ML-r2SCAN+rVV10 predicts that monolayer MoSi2N4/ZrN(100) has a unrelaxed work of separation of 0.74 J/m².
ML-r2SCAN+rVV10 predicts that monolayer SnS/As(01-12) has a unrelaxed work of separation of 0.41 J/m².
ML-r2SCAN+rVV10 predicts that monolayer BiOCl on Bi(01-12) has a unrelaxed work of separation of 0.24 J/m².
ML-r2SCAN+rVV10 predicts that monolayer Sb2Te3 on Cd(10-10) has a unrelaxed work of separation of 0.45 J/m².
ML-r2SCAN+rVV10 gives monolayer ZrS3/ZrN(100) a unrelaxed work of separation of 2.98 J/m².
ML-r2SCAN+rVV10 predicts that monolayer HfS2/Cd(0001) has a unrelaxed work of separation of 0.52 J/m².
ML-r2SCAN+rVV10 predicts that monolayer MoSe2 on TiN(110) has a unrelaxed work of separation of 1.19 J/m².
ML-r2SCAN+rVV10 predicts that monolayer WS2/RuAl(110) has a unrelaxed work of separation of 1.36 J/m².
ML-r2SCAN+rVV10 predicts that monolayer ZrS3/Cu(100) has a unrelaxed work of separation of 2.07 J/m².
ML-r2SCAN+rVV10 gives monolayer HfSe2/Cu(100) a unrelaxed work of separation of 0.94 J/m².
ML-r2SCAN+rVV10 gives monolayer BiOBr/V(110) a unrelaxed work of separation of 1.06 J/m².
ML-r2SCAN+rVV10 gives monolayer SnO/Au(110) a unrelaxed work of separation of 1.25 J/m².
ML-r2SCAN+rVV10 predicts that monolayer InSe/Ir(111) has a unrelaxed work of separation of 0.91 J/m².
ML-r2SCAN+rVV10 gives monolayer WS2/Ir(111) a unrelaxed work of separation of 1.19 J/m².
ML-r2SCAN+rVV10 gives monolayer GaTe/PtTe2 a unrelaxed work of separation of 0.24 J/m².
ML-r2SCAN+rVV10 gives monolayer MoSSe (S side down) on PdTe2 a unrelaxed work of separation of 0.29 J/m².
ML-r2SCAN+rVV10 predicts that monolayer HfS2 on HfSiS has a unrelaxed work of separation of 0.26 J/m².
ML-r2SCAN+rVV10 predicts that monolayer SnS/RuAl(110) has a unrelaxed work of separation of 2.47 J/m².
ML-r2SCAN+rVV10 predicts that monolayer SnS2 on In(001) has a unrelaxed work of separation of 0.86 J/m².
ML-r2SCAN+rVV10 gives monolayer α-In2Se3 (octahedral In down)/Ti2CCl2 a unrelaxed work of separation of 0.24 J/m².
ML-r2SCAN+rVV10 gives monolayer MoSe2 on PtTe2 a unrelaxed work of separation of 0.28 J/m².
ML-r2SCAN+rVV10 predicts that monolayer MoTe2 on Pt(110) has a unrelaxed work of separation of 1.77 J/m².
ML-r2SCAN+rVV10 gives monolayer SnS/IrTe2 a unrelaxed work of separation of 0.39 J/m².
ML-r2SCAN+rVV10 predicts that monolayer WS2/Tl(10-10) has a unrelaxed work of separation of 0.40 J/m².
ML-r2SCAN+rVV10 predicts that monolayer SnS on Fe(110) has a unrelaxed work of separation of 3.09 J/m².
ML-r2SCAN+rVV10 predicts that monolayer MoSSe (S side down)/Ga(010) has a unrelaxed work of separation of 0.52 J/m².
ML-r2SCAN+rVV10 gives monolayer BiOCl/Ir(111) a unrelaxed work of separation of 0.43 J/m².
ML-r2SCAN+rVV10 predicts that monolayer MoSe2/PdBi2 has a unrelaxed work of separation of 0.36 J/m².
ML-r2SCAN+rVV10 gives monolayer Bi2Se3/TaS2 a unrelaxed work of separation of 0.27 J/m².
ML-r2SCAN+rVV10 gives monolayer phosphorene/RuAl(110) a unrelaxed work of separation of 3.83 J/m².
ML-r2SCAN+rVV10 predicts that monolayer BiOCl on Ti(0001) has a unrelaxed work of separation of 5.40 J/m².
ML-r2SCAN+rVV10 predicts that monolayer PtSe2 on PtTe has a unrelaxed work of separation of 0.35 J/m².